According to ML-DD-r2SCANH with spin-orbit coupling, AgCl4HgLi (space group P4_2nm) has an excess of the smallest direct bandgap over the fundamental bandgap at the DD-r2SCANH level of 0.030 eV.
At the ML-DD-r2SCANH with spin-orbit coupling level, Os4MgAl6Si (space group C2/m) shows an excess of the smallest direct bandgap over the fundamental bandgap at the DD-r2SCANH level of 0.276 eV.
At the ML-DD-r2SCANH with spin-orbit coupling level, FeP6SbSiTe3 (space group P-3) shows an excess of the smallest direct bandgap over the fundamental bandgap at the DD-r2SCANH level of 0.196 eV.
At the ML-DD-r2SCANH level, As2K3O8Sc (space group P-3m1) shows an excess of the smallest direct bandgap over the fundamental bandgap at the DD-r2SCANH level of 0.082 eV.
At the ML-DD-r2SCANH with spin-orbit coupling level, Ag3SCl (space group Cmcm) shows an excess of the smallest direct bandgap over the fundamental bandgap at the DD-r2SCANH level of 0.031 eV.
At the ML-DD-r2SCANH with spin-orbit coupling level, ErLa3O6 (space group Ia-3) (remark: 4f levels left out) shows an excess of the smallest direct bandgap over the fundamental bandgap at the DD-r2SCANH level of 0.028 eV.
According to ML-DD-r2SCANH with spin-orbit coupling, AgP2 (space group P2_1/c) has an excess of the smallest direct bandgap over the fundamental bandgap at the DD-r2SCANH level of 0.195 eV.
According to ML-DD-r2SCANH with spin-orbit coupling, Mg16SeS12O3 (space group Pmn21) has an excess of the smallest direct bandgap over the fundamental bandgap at the DD-r2SCANH level of 0.000 eV.
According to ML-DD-r2SCANH with spin-orbit coupling, O7PbSrV2 (space group P2_1/c) has an excess of the smallest direct bandgap over the fundamental bandgap at the DD-r2SCANH level of 0.028 eV.
At the ML-DD-r2SCANH with spin-orbit coupling level, O3PbSn (space group R-3) shows an excess of the smallest direct bandgap over the fundamental bandgap at the DD-r2SCANH level of 0.353 eV.
At the ML-DD-r2SCANH with spin-orbit coupling level, N2O7Si (space group P222_1) shows an excess of the smallest direct bandgap over the fundamental bandgap at the DD-r2SCANH level of 0.014 eV.
According to ML-DD-r2SCANH with spin-orbit coupling, As2O9Th2 (space group Cmcm) has an excess of the smallest direct bandgap over the fundamental bandgap at the DD-r2SCANH level of 0.012 eV.
According to ML-DD-r2SCANH with spin-orbit coupling, CaTi2GeO6 (space group Amm2) has an excess of the smallest direct bandgap over the fundamental bandgap at the DD-r2SCANH level of 0.032 eV.
According to ML-DD-r2SCANH with spin-orbit coupling, LiRb2S6Sc3 (space group R-3m) has an excess of the smallest direct bandgap over the fundamental bandgap at the DD-r2SCANH level of 0.659 eV.
At the ML-DD-r2SCANH level, LiMgN (space group P2_1) shows an excess of the smallest direct bandgap over the fundamental bandgap at the DD-r2SCANH level of 0.014 eV.
According to ML-DD-r2SCANH with spin-orbit coupling, Ag2O4RaSn (space group Pmma) has an excess of the smallest direct bandgap over the fundamental bandgap at the DD-r2SCANH level of 0.199 eV.
At the ML-DD-r2SCANH with spin-orbit coupling level, Nb4S30Ta2Te3 (space group P2_12_12) shows an excess of the smallest direct bandgap over the fundamental bandgap at the DD-r2SCANH level of 0.042 eV.
At the ML-DD-r2SCANH with spin-orbit coupling level, AgCu2SbTe4 (space group I-42m) shows an excess of the smallest direct bandgap over the fundamental bandgap at the DD-r2SCANH level of 0.046 eV.
According to ML-DD-r2SCANH with spin-orbit coupling, Ca4P4Zr (space group P-1) has an excess of the smallest direct bandgap over the fundamental bandgap at the DD-r2SCANH level of 0.061 eV.
At the ML-DD-r2SCANH with spin-orbit coupling level, Be3HgSe4 (space group Pmn2_1) shows an excess of the smallest direct bandgap over the fundamental bandgap at the DD-r2SCANH level of 0.009 eV.
According to ML-DD-r2SCANH with spin-orbit coupling, Al2AsP (space group P-4m2) has an excess of the smallest direct bandgap over the fundamental bandgap at the DD-r2SCANH level of 0.100 eV.
According to ML-DD-r2SCANH with spin-orbit coupling, ErS13Sc7Tl2 (space group I4_1/a) (remark: 4f levels left out) has an excess of the smallest direct bandgap over the fundamental bandgap at the DD-r2SCANH level of 0.111 eV.
According to ML-DD-r2SCANH with spin-orbit coupling, Hg3S2I2 (space group C2) has an excess of the smallest direct bandgap over the fundamental bandgap at the DD-r2SCANH level of 0.043 eV.
At the ML-DD-r2SCANH with spin-orbit coupling level, Cd3Cl3P (space group Pm) shows an excess of the smallest direct bandgap over the fundamental bandgap at the DD-r2SCANH level of 0.006 eV.
According to ML-DD-r2SCANH with spin-orbit coupling, Cu2PbS4Si (space group I-42m) has an excess of the smallest direct bandgap over the fundamental bandgap at the DD-r2SCANH level of 0.141 eV.
At the ML-DD-r2SCANH level, AgCs2F6Tm (space group I4/m) (remark: 4f levels left out) shows an excess of the smallest direct bandgap over the fundamental bandgap at the DD-r2SCANH level of 0.182 eV.
At the ML-DD-r2SCANH level, KSnCl3 (space group R3c) shows an excess of the smallest direct bandgap over the fundamental bandgap at the DD-r2SCANH level of 0.012 eV.
According to ML-DD-r2SCANH with spin-orbit coupling, O3SeSr (space group Pnma) has an excess of the smallest direct bandgap over the fundamental bandgap at the DD-r2SCANH level of 0.098 eV.
At the ML-DD-r2SCANH with spin-orbit coupling level, Al2CdP4Ti (space group I-42m) shows an excess of the smallest direct bandgap over the fundamental bandgap at the DD-r2SCANH level of 0.140 eV.
According to ML-DD-r2SCANH with spin-orbit coupling, NpO6Sc2 (space group P4_2/mnm) has an excess of the smallest direct bandgap over the fundamental bandgap at the DD-r2SCANH level of 0.020 eV.
According to ML-DD-r2SCANH with spin-orbit coupling, Al3InGa2Cu6S12 (space group I-42m) has an excess of the smallest direct bandgap over the fundamental bandgap at the DD-r2SCANH level of 0.002 eV.
At the ML-DD-r2SCANH with spin-orbit coupling level, Bi2O2RuSe (space group F222) shows an excess of the smallest direct bandgap over the fundamental bandgap at the DD-r2SCANH level of 0.153 eV.